HfN contact to O-terminated diamond(111) by ML-r2SCAN with HSE06 band edges (remark: this method failed a lab check) => n-type barrier height 3.87 eV
Ta3Au contact to AlN(10-10) by ML-r2SCAN with HSE06 band edges (remark: this method failed a lab check) => n-type barrier height 2.60 eV
YC2 contact to AlGaSb2(110) by ML-r2SCAN with HSE06 band edges (remark: this method failed a lab check) => n-type barrier height 0.32 eV
ErSi on 3C-SiC(110) by ML-r2SCAN with HSE06 band edges (remark: this method failed a lab check; 4f levels left out) => n-type barrier height 0.67 eV
TiAl2 contact to 3C-SiC(110) by ML-r2SCAN with HSE06 band edges (remark: this method failed a lab check) => n-type barrier height 0.47 eV
YPt3 contact to AlGaAs2(110) by ML-r2SCAN with HSE06 band edges (remark: this method failed a lab check) => n-type barrier height 0.95 eV
ZrVSi on O-terminated diamond(001) by ML-r2SCAN with HSE06 band edges (remark: this method failed a lab check) => n-type barrier height 3.41 eV
VNi3 contact to In2AsP(001) by ML-r2SCAN with HSE06 band edges (remark: this method failed a lab check) => n-type barrier height 0.02 eV
ScCu on AlGaN2(10-10) by ML-r2SCAN with HSE06 band edges (remark: this method failed a lab check) => n-type barrier height 1.47 eV
CaAg contact to GaN(10-10) by ML-r2SCAN with HSE06 band edges (remark: this method failed a lab check) => n-type barrier height 1.09 eV
ZrCr2 contact to Ge(001) by ML-r2SCAN with HSE06 band edges (remark: this method failed a lab check) => n-type barrier height 0.45 eV
YCu2 on InAlAs2(001) by ML-r2SCAN with HSE06 band edges (remark: this method failed a lab check) => n-type barrier height 0.21 eV
Zr2Ag contact to 3C-SiC(001) by ML-r2SCAN with HSE06 band edges (remark: this method failed a lab check) => n-type barrier height 0.26 eV
Nb3Pb contact to BeTe(110) by ML-r2SCAN with HSE06 band edges (remark: this method failed a lab check) => n-type barrier height 1.73 eV
TiFe2 contact to ZnO(10-10) by ML-r2SCAN with HSE06 band edges (remark: this method failed a lab check) => n-type barrier height -0.19 eV
NbN contact to AlN(000-1) by ML-r2SCAN with HSE06 band edges (remark: this method failed a lab check) => n-type barrier height 2.22 eV